Output of a DFT surrogate for possibly hypothetical materials.

Calculations on PdS(101) on top of La3TaO7(100) with ML-r2SCAN+rVV10 with HSE06 band edges yield a valence offset (film less substrate) of 0.38 eV.